Rough figures, taken from calculations and perturbed at random

wurtzite AlN, nearest-neighbor pair of Zr replacing an Al atom and Mg in place of one Al atom by approximate HSE06 => E_B (neutral) 4.38 eV